Estimates from a network trained on simulations for possibly hypothetical materials:

orthorhombic AsGeLa4N (Cmcm) by ML-r²SCAN+rVV10 -> predicted band-gap energy 0.00 eV
rhombohedral Gd3O13PaTh3 (R3m) by ML-r2SCAN -> predicted band-gap energy 3.02 eV